Machine-learning estimates for possibly hypothetical materials (not first-principles results).

GeO3 (Imm2, no. 44) by ML-HSE06 hybrid DFT => optical permittivity ε_opt 2.76
Zn2SiSe4 (Fm-3m) by ML-r2SCAN meta-GGA => r2SCAN electronic dielectric constant 8.3
C10H22N4O8 (P1, no. 1) by ML-r2SCAN meta-GGA => optical permittivity ε_opt 2.49
LiScSe2 (R-3m) by ML-HSE06 hybrid DFT => optical permittivity ε_opt 6.60
neodymium scandate (Pnma, no. 62) by ML-HSE06 hybrid DFT => optical permittivity ε_opt 4.22
ZnTeO(SiO3) (Pnma, no. 62) by ML-r2SCAN+U and HSE06 => optical permittivity ε_opt 3.56
Cs4BiSb3 (P21) by ML-HSE06 hybrid DFT => optical permittivity ε_opt 6.71
SrLaON (Pca21, no. 29) by ML-r2SCAN meta-GGA => optical permittivity ε_opt 4.68
PtSnO4 (I41md) by ML-r2SCAN meta-GGA => optical permittivity ε_opt 6.43
LaFeIrO6 (P312, no. 149) by ML-HSE06 hybrid DFT => optical permittivity ε_opt 6.40
RbAs4N7 (P21/c, no. 14) by ML-HSE06 hybrid DFT => optical permittivity ε_opt 4.21
NaSr4Si3Bi3O18 (P-1, no. 2) by ML-HSE06 hybrid DFT => optical permittivity ε_opt 3.41
Ba2MnO5 (P-1) by ML-HSE06 hybrid DFT => optical permittivity ε_opt 3.94
Zr2Al4CoSe2O18 (Cmce, no. 64) by ML-r2SCAN+U and HSE06 => optical permittivity ε_opt 4.13
K3InV2O8 (P-1) by ML-r2SCAN meta-GGA => optical permittivity ε_opt 3.16
BaCuSeF (P4/nmm, no. 129) by ML-r2SCAN meta-GGA => r2SCAN electronic dielectric constant 5.46
Ca15Te10Se2S3 (P-1, no. 2) by ML-HSE06 hybrid DFT => optical permittivity ε_opt 5.49
zinc thiogallate (I-4, no. 82) by ML-HSE06 hybrid DFT => optical permittivity ε_opt 5.24
MgBe3S4 (P-43m) by ML-r2SCAN meta-GGA => optical permittivity ε_opt 4.63
LiNiSbO4 (Pmc21, no. 26) by ML-r2SCAN+U => optical permittivity ε_opt 3.91
Mg2BTaO6 (R3, no. 146) by ML-HSE06 hybrid DFT => optical permittivity ε_opt 3.53
CaClF3 (P-6m2) by ML-PBE0 => optical permittivity ε_opt 2.37
LaSmO3 (Pnma, no. 62) by ML-r2SCAN meta-GGA => optical permittivity ε_opt 4.35
C6O2Sr4 (P21/c, no. 14) by ML-r2SCAN meta-GGA => r2SCAN electronic dielectric constant 3.99